Estimated by a model fitted to DFT

SiO$_{2}$(001) [P4$_{1}$2$_{1}$2] deposited on rhombohedral InBO$_{3}$(10-14)
functional: ML-estimated r2SCAN+rVV10
interfacial work of separation: 1.85 J/m2

MoSi2-type OsAl$_{2}$(001) deposited on rhombohedral AgScO$_{2}$(0001)
functional: ML-estimated r2SCAN+rVV10
interfacial work of separation: 2.72 J/m2

trigonal TiTe$_{2}$(0001) deposited on orthorhombic Fe$_{3}$Al$_{2}$Si$_{4}$(010)
functional: ML-estimated r2SCAN+rVV10
interfacial work of separation: 0.95 J/m2

orthorhombic CaCl$_{2}$(110) deposited on cubic BaF$_{2}$(110)
functional: ML-estimated r2SCAN+rVV10
interfacial work of separation: 0.43 J/m2

Immm CsS(010) on P3121 Se(10-10)
functional: ML-estimated r2SCAN+rVV10
interfacial work of separation: 0.32 J/m2

tetragonal FePt(001) deposited on orthorhombic WTe$_{2}$(001)
functional: ML-estimated r2SCAN+rVV10
interfacial work of separation: 1.44 J/m2

Cmcm CaAg(010) on P63/mmc Os(0001)
functional: ML-estimated r2SCAN+rVV10
interfacial work of separation: 2.6 J/m2

tetragonal Nb$_{3}$Si$_{2}$(100) deposited on cubic TiC(100)
functional: ML-estimated r2SCAN+rVV10
interfacial work of separation: 3.17 J/m2

tetragonal Mo$_{2}$N(001) deposited on orthorhombic Nb$_{2}$B$_{3}$(010)
functional: ML-estimated r2SCAN+rVV10
interfacial work of separation: 3.86 J/m2

tetragonal TaO$_{2}$(110) deposited on antiperovskite Ti$_{3}$AlC(100)
functional: ML-estimated r2SCAN+rVV10
interfacial work of separation: 2.58 J/m2

tetragonal Ni$_{2}$B(101) deposited on hexagonal NdGa$_{2}$(10-11)
functional: ML-estimated r2SCAN+rVV10
interfacial work of separation: 3.26 J/m2

orthorhombic YAlO$_{3}$(110) deposited on orthorhombic SrCaGe(100)
functional: ML-estimated r2SCAN+rVV10
interfacial work of separation: 1.54 J/m2

orthorhombic ScAlN$_{2}$(010) [wurtzite (10-10)] deposited on t-HfO$_{2}$(001)
functional: ML-estimated r2SCAN+rVV10
interfacial work of separation: 2.28 J/m2

Pm-3m HoRh(110) on R-3m CdCl2(0001)
functional: ML-estimated r2SCAN+rVV10
remark: this method failed a lab check: work of separation
interfacial work of separation: 0.69 J/m2

monoclinic TaSe$_{3}$(10-2) deposited on cubic YH$_{2}$(110)
functional: ML-estimated r2SCAN+rVV10
interfacial work of separation: 1.83 J/m2

P6/mmm FeSn(0001) on R-3c Al2O3(01-12)
functional: ML-estimated r2SCAN+rVV10
remark: this method failed a lab check: work of separation
interfacial work of separation: 1.46 J/m2

ReO3-type ScF$_{3}$(100) deposited on matlockite-type PbBrF(001)
functional: ML-estimated r2SCAN+rVV10
interfacial work of separation: 0.4 J/m2

tetragonal Ti$_{5}$Si$_{4}$(100) deposited on rhombohedral TlErS$_{2}$(0001)
functional: ML-estimated r2SCAN+rVV10
remark: this method failed a lab check: work of separation
interfacial work of separation: 1.14 J/m2

tetragonal HfH$_{2}$(112) deposited on cubic ZnGa$_{2}$O$_{4}$(110)
functional: ML-estimated r2SCAN+rVV10
remark: this method failed a lab check: work of separation
interfacial work of separation: 2.26 J/m2

hexagonal Hf$_{5}$Ge$_{3}$(10-11) deposited on CsCl-type HoRh(110)
functional: ML-estimated r2SCAN+rVV10
interfacial work of separation: 3.07 J/m2

Pnma Ni3B(011) on Pm-3m TlCl(100)
functional: ML-estimated r2SCAN+rVV10
remark: this method failed a lab check: work of separation
interfacial work of separation: 1.03 J/m2

Fd-3m ScNi2(110) on F-43m GaAs(110)
functional: ML-estimated r2SCAN+rVV10
remark: this method failed a lab check: work of separation
interfacial work of separation: 2.55 J/m2

monoclinic SrBi$_{2}$O$_{4}$(100) deposited on tetragonal AgInSe$_{2}$(110)
functional: ML-estimated r2SCAN+rVV10
interfacial work of separation: 0.45 J/m2

NiAl(110)/PtSi(011)
functional: ML-estimated r2SCAN+rVV10
remark: this method has passed no lab check, and failed one on pairs that react
interfacial work of separation: 2.44 J/m2